Neural-network predictions for known or invented materials (not simulated directly):

ML-r²SCAN+rVV10 run on FrRb2Br3 in No. 164 finished: vibrational free energy at 50 K = 9.6 meV per atom
ML-r²SCAN+rVV10 run on Rb2Mg18Ag4S21 in P4/mmm finished: cohesive energy = 3.87 eV atom⁻¹
ML-r²SCAN+rVV10 shifted to the HSE06 gap run on Ba4OSe2S in Imma finished: direct absorption onset at α = 1 μm⁻¹ = 3.01 eV
ML-DFT (r2SCAN) run on Cu8Sr7W12O48 in No. 1 finished: D_calc = 6.89 g/cc
ML-r²SCAN+rVV10 run on Sb(0001) coating on Zr-terminated CaZrO3(010) finished: vertical distance across the interface = 2.68 Å
ML-DFT (r2SCAN) run on Mg7ZrBeCu14P15 in No. 1 finished: interband ε2 at 1.25 eV = 7.4
ML-r²SCAN+rVV10 run on Sr3GeSe4 in No. 6 finished: DOS effective mass m*_DOS (holes) = 1.65 m_0
ML-r²SCAN shifted to the HSE06 gap run on CsRhO3 in No. 56 finished: n(589 nm) = 2.77
ML-r²SCAN+rVV10 shifted to the HSE06 gap run on CsKZnBr4 in No. 11 finished: linear absorption coefficient (direct transitions, 589 nm) = 0.0 per μm
ML-r²SCAN+rVV10 run on In2O in No. 194 finished: rms electron group velocity at EF = 7.20 ×10⁵ m/s
ML-r²SCAN + SOC run on Rb4BrF3 in No. 65 finished: energy separation of the spin-split valence bands = 0.00 meV
ML-DFT (r2SCAN) run on Ba5Ca2Sn3N2 in No. 65 finished: CIELAB lightness L* = 69.9
ML-r²SCAN+U run on GaHfV4O12 in No. 5 finished: stiffness coefficient c44 = 45.0 GPa
ML-r²SCAN with HSE06's shift run on Ga35.3Ti3.9O60.8 glass (remark: a learned potential made the glass; this method failed a lab check) finished: n at 633 nm = 1.926
ML-HSE06 + SOC run on MgSTe (Te content 68.75%)/In0.875Al0.125As0.75Sb0.25 interface on InAs(001) finished: predicted bandgap of MgS0.3125Te0.6875 = 2.64 eV
ML-HSE06 + SOC run on InAlP (In content 31.25%)/Si interface on Al0.5625Ga0.4375As(110) finished: predicted bandgap of In0.3125Al0.6875P = 2.08 eV